Estimated by a model fitted to DFT

TiIr₃(100) deposited on ThNiSn(110); estimated r2SCAN+rVV10 (remark: this method failed a lab check: work of separation); W_sep 4.01 J/m2
Hf(101̄1) deposited on Ta₂AlC(0001); estimated r2SCAN+rVV10; W_sep 4.59 J/m2
P63/mmc C(0001) on F-43m TmNiSb(100); estimated r2SCAN+rVV10 (remark: this method failed a lab check: work of separation); W_sep 0.68 J/m2
Pm-3m VIr3(111) on F-43m BN(111)B; estimated r2SCAN+rVV10 (remark: this method failed a lab check: work of separation); W_sep 3.14 J/m2